Learned estimates of DFT results for materials that may not exist

When mullite-type LaMn2O5 is calculated with ML-r2SCAN+U, the estimated derivative of the band gap with respect to ln V is -0.90 eV.
We ran ML-r²SCAN on orthorhombic Sr3Tl4Y4 (space group Immm) and found that its C44 is 22.4 GPa.
We ran ML-r2SCAN with HSE06 band edges on an oxygen self-interstitial in monoclinic Mn4Ga6BiAs3O17 (space group C2/c) (in the growth that favours it most) (remark: further charges may be stable) and found that its defect formation energy ΔHD,q (q = 0, EF = EV) is 1.99 eV.
We ran ML-r2SCAN+rVV10 on YMgPS (space group R3m) and found that its Debye temperature from the mean phonon frequency is 414 K.
We ran ML-r²SCAN on tetragonal RbNa3K12Ge4O16 (space group I4/m) and found that its F_vib including zero-point energy at 100 K is 45.4 meV/atom.
When orthorhombic ordered CuSb0.5As0.5 (space group Amm2) is calculated with ML-r²SCAN, the CIELAB lightness is 80.8.
When orthorhombic Ga10As6Se3S3 (space group Pmm2) (at 300 K) is calculated with ML-r²SCAN, the frequency below which phonons contribute 50% of κL is 45.9 1/cm.
We ran ML-r²SCAN on triclinic Mn3FeIr2 (space group P1) and found that its volume-normalised absorption cross-section of a small spherical particle in water over 700–1350 nm is 3.10 μm²/μm³.
When NaCaAlH6 (space group P-31c) is calculated with ML-r2SCAN+SOC, the spin-splitting coefficient αCB is 0.0000 eV Å.
When orthorhombic CaAg2Ga (space group Pnma) is calculated with ML-r²SCAN, the minimum principal-axis bare plasma energy ħω_p,min is 2.28 eV.
When Fm-3m ZrC(100) on P4/mbm Nb3B2(100) is calculated with ML-r2SCAN+rVV10, the shortest film–substrate distance is 2.02 Å.
We ran ML-r2SCAN and HSE06 on Ni(BH4)2 (space group P-4n2) and found that its optical index n is 1.73.